Values estimated by a neural network for known or invented materials (not simulated directly).

S vacancy in Cu2SiTeS2 in Imm2 (in the growth that favours it most) was studied in ML-r2SCAN with HSE06 band edges (remark: further charges may be stable), where its formation energy ΔE_f with the Fermi level at the center of the bandgap equals 1.46 eV.

Within ML-DFT (r2SCAN), TaO(PO4) in Imm2 (at 300 K) is found to have a lattice thermal conductivity κ_pure of isotopically pure material of 5.8 W m⁻¹ K⁻¹.

Within ML-hybrid DFT (HSE06), GaBi2O4I in P4/mmm is found to have an electronic contribution to the dielectric constant of 6.04.

Within an ML model of a dielectric-dependent hybrid + spin-orbit coupling, the PbHfxGe1−xO3 (x = 0.5)–KTaO3 heterointerface, (001) orientation, at the in-plane lattice constant of GdScO3 (remark: this method failed a lab check) is found to have a valence-band offset (PbHf0.5Ge0.5O3 minus KTaO3) of 0.91 eV.

Ni5SnSb3As11 (21-30) in P63mc was studied in ML-r2SCAN+rVV10, where its work function φ equals 4.78 eV.

Within ML-r2SCANh, Ba3Li4Ge5N10 in Cmc21 (remark: without LO-TO splitting) is found to have a highest optical phonon frequency at Γ of 840 1/cm.

Within ML-DFT (r2SCAN), amorphous 87.6TeO2–11.2Ta2O5–1.1Nb2O5 (mol%) (remark: a learned potential made the glass) is found to have a static relative permittivity ε_r of 23.9.

P63/mmc Mg(0001) on I-42d CuBSe2(101) was studied in ML-r2SCAN+rVV10 (remark: this method failed a lab check), where its work of separation per unit area equals 1.18 J/m2.

Within ML-r2SCAN+D3, a-Ge33S57Te10 (remark: a learned potential made the glass) is found to have a form. energy of -0.22 eV atom⁻¹.

Within ML-DFT (r2SCAN), SrPd9Pb2 in I41/amd is found to have a bare plasma frequency ω_pl of 2.76 eV.

amorphous 89.5SiO2–7.7Sc2O3–2.8Y2O3 (mol%) was studied in ML-DFT (r2SCAN) (remark: a learned potential made the glass), where its form. energy equals -3.04 eV atom⁻¹.

Within ML-PBEsol + spin-orbit coupling, Pt5TlP in P4/mmm is found to have an intrinsic resistivity at 300 K of 24.2 micro-ohm cm.

Within ML-DFT (r2SCAN), Sc at infinite dilution in Ta in Im-3m is found to have a heat of solution ΔH_sol from the pure element of 0.85 eV.

Within ML-DFT (r2SCAN), FeCrPd in I4mm is found to have an estimated VBM–CBM gap of 0.00 eV.

Within ML-r2SCAN+rVV10 with HSE06 band edges, LaTe(100)/LiAlSi(110) (remark: this method failed a lab check) is found to have a barrier height Φ_Bn of 0.17 eV.

Within ML-DFT (r2SCAN), a-W0.64Mg0.21Al0.09Sr0.06O1.749N0.384 (remark: a learned potential made the glass) is found to have a static relative permittivity ε_r of 11.6.

Within ML-DFT (PBEsol), Tb9Mn3AlFe2B25 in R-3m is found to have an intrinsic resistivity at 300 K of 61 micro-ohm cm.

BaFeGe in I41md was studied in ML-DFT (r2SCAN), where its shear modulus equals 24.3 GPa.

Within ML-r2SCAN+U, MnNb4ZnTe2O14 in C2/m is found to have a formation energy of -2.32 eV atom⁻¹.

NiCr2Se4 in C2/m was studied in ML-r2SCAN+rVV10, where its shear modulus equals 43.5 GPa.

O_H in Mg3Ir2H12 in Cm was studied in ML-r2SCAN with HSE06 band edges (remark: further charges may be stable), where its acceptor ionization energy (0/−) equals 2.88 eV.

Within ML-DFT (r2SCAN), K2TaWO6 in Fm-3m (remark: without LO-TO splitting) is found to have a highest optical phonon frequency at Γ of 826 1/cm.

Within ML-r2SCAN+rVV10, the Cu3Au(111)/1L ZrSe2 junction is found to have an unrelaxed separation energy per unit area of 0.89 J/m2.

Within ML-r2SCAN+rVV10, amorphous Al36Hf32Si32 oxide (remark: a learned potential made the glass) is found to have a Young's modulus of 112 GPa.

Cs2In2PtTe3 in P21/m was studied in ML-DFT (r2SCAN), where its shear modulus equals 8.8 GPa.

Within ML-r2SCAN with HSE06's shift, a-Sb44Si7Se49 (remark: a learned potential made the glass; this method failed a lab check) is found to have an estimated Tauc band gap of 0.94 eV.

Within ML-r2SCAN with hybrid band edges, amorphous Sc2Ti2O7 on monolayer WS2 (remark: a learned potential made the glass; this method failed a lab check) is found to have a conduction-band offset (Sc2Ti2O7 minus WS2) of 0.85 eV.

amorphous 44.5Y2O3–37.3Ta2O5–18.2ZrO2 (mol%) was studied in ML-r2SCAN+rVV10 (remark: a learned potential made the glass), where its Young's modulus equals 111 GPa.

Within ML-r2SCAN+rVV10, Rh(111) deposited on CoSi(110) (remark: this method failed a lab check) is found to have an interface separation energy of 4.32 J/m2.

the Re impurity in Al at T = 800 K was studied in ML-DFT (r2SCAN), where its segregation free energy at grain boundaries (ΔF_seg) equals -0.29 eV.

Ir(111) deposited on MgGa2O4(001) was studied in ML-r2SCAN+rVV10 with HSE06 band edges, where its barrier height Φ_Bn equals 2.08 eV.

Na2GeSe3 in Cmc21 was studied in ML-DFT (r2SCAN), where its estimated VBM–CBM gap equals 1.93 eV.